Surrogate-model predictions

When Cu on Hf's site next to interstitial Cr in monoclinic HfO2 (P21/c) is calculated with ML-estimated HSE06 (remark: shallow levels aren't counted), the (2-/3-) defect level above the top of the valence band is 4.68 eV.
When a B–C defect pair (B_Si–C_O) in HfSiO4 (I41/amd) is calculated with ML-predicted HSE06 (remark: shallow levels aren't counted), the (+/0) defect level above the top of the valence band is 3.89 eV.
We ran ML-HSE06 on a Mn–Ti defect pair (Mn_Hf–Ti_Zr) in ordered Hf0.5Zr0.5O2 (Pc) (ordered alloy) (remark: shallow levels aren't counted) and found that its (0/-) defect level above the top of the valence band is 1.91 eV.
When a Mn–N defect pair (Mn_i–N_i) in zinc-blende Si0.5Ge0.5 (ordered alloy) is calculated with surrogate HSE06 (remark: shallow levels aren't counted), the (+/0) defect level above the top of the valence band is 0.49 eV.
We ran estimated HSE06 on F on P's site next to a vacancy of In in zinc-blende InP (F-43m) (remark: shallow levels aren't counted) and found that its (+/0) defect level above the top of the valence band is 0.23 eV.
We ran ML-estimated HSE06 on In on Zr's site next to Sr on Zr's site in monoclinic ZrO2 (P21/c) (remark: shallow levels aren't counted) and found that its (-/3-) defect level above the top of the valence band is 1.75 eV.
When a Ba–Nb defect pair (Ba_Zn–Nb_Zn) in wurtzite ZnO (P63mc) is calculated with ML-estimated HSE06 (remark: shallow levels aren't counted), the (3+/2+) defect level above the top of the valence band is 1.55 eV.
We ran estimated HSE06 on a gallium divacancy (Vac_Ga–Vac_Ga) in zinc-blende GaP (F-43m) (remark: shallow levels aren't counted) and found that its (-/2-) defect level above the top of the valence band is 0.88 eV.